Machine-learning estimates, not calculations

With ML-estimated r2SCAN+rVV10, we obtain for orthorhombic BaCu2Se2 (100)/orthorhombic InGaN2 (010) [wurtzite (10-10)] a separation work of 1.87 J/m^2. With ML-estimated r2SCAN+rVV10, we obtain for cubic MgAu (110)/rhombohedral SrZrN2 (10-14) (remark: this method failed a lab check: work of separation) a separation work of 1.14 J/m^2. With ML-estimated r2SCAN+rVV10, we obtain for zinc-blende ZnTe (100)/zinc-blende AlSb (110) a separation work of 0.73 J/m^2. With ML-estimated r2SCAN+rVV10, we obtain for orthorhombic YSi (001)/fluorite ThO2 (111) (remark: this method failed a lab check: work of separation) a separation work of 0.97 J/m^2. With ML-estimated r2SCAN+rVV10, we obtain for Na (110) on top of IrO2 (100) (remark: this method has passed no lab check, and failed one on pairs that react) an ideal work of separation (W_sep) of 2.31 J/m^2. With ML-estimated r2SCAN+rVV10, we obtain for P42/mnm MgSb2O6(001) on P21/m ZrS3(001) a separation work of 0.3 J/m^2. Calculations on trigonal TiSe2 (0001)/rhombohedral NiBr2 (0001) with ML-estimated r2SCAN+rVV10 (remark: this method failed a lab check: work of separation) yield a separation work of 0.3 J/m^2. Calculations on tetragonal AgInSe2 (101)/hexagonal BN (0001) with ML-estimated r2SCAN+rVV10 yield a separation work of 0.24 J/m^2. With ML-estimated r2SCAN+rVV10, we obtain for trigonal Ta2C (01-11)/AuCu3-type TmIn3 (110) a separation work of 2.42 J/m^2. With ML-estimated r2SCAN+rVV10, we obtain for B27-TiB (101)/δ-NbN (100) a separation work of 3.41 J/m^2. Calculations on R-3m RbHoSe2(10-14) on R-3m B6P(10-11) with ML-estimated r2SCAN+rVV10 yield a separation work of 1.18 J/m^2. With ML-estimated r2SCAN+rVV10, we obtain for rhombohedral KPrS2 (10-14)/tetragonal MgF2 (100) a separation work of 0.42 J/m^2. With ML-estimated r2SCAN+rVV10, we obtain for rhombohedral Ni3S2 (10-11)/cubic ScPd3 (110) a separation work of 2.21 J/m^2. With ML-estimated r2SCAN+rVV10, we obtain for Ir (111) on top of Ni2Si (100) (remark: this method has passed no lab check, and failed one on pairs that react) an ideal work of separation (W_sep) of 4.24 J/m^2. With ML-estimated r2SCAN+rVV10, we obtain for C40 NbGe2 (0001)/hexagonal CdSe (0001)B (remark: this method failed a lab check: work of separation) a separation work of 1.17 J/m^2. With ML-estimated r2SCAN+rVV10, we obtain for Ta(110) on Sr-ended SrZrO3(010) (orthorhombic perovskite structure) (remark: this method failed a lab check: a work of adhesion's change between two substrates) an ideal work of separation (W_sep) of 1.41 J/m^2.